Formula & Theory & Density [g/cm³] \\
\hline
amorphous Si73Ti22Tb5 oxide & an ML model of a learned potential & 2.61 \\